Estimates for ideal, clean interfaces

| crystal | functional | work of separation [J/m²] |
|---|---|---|
| P63/mmc Tl(10-10) on Cmcm TiSi2(001) | ML-r2SCAN+rVV10 | 1.06 |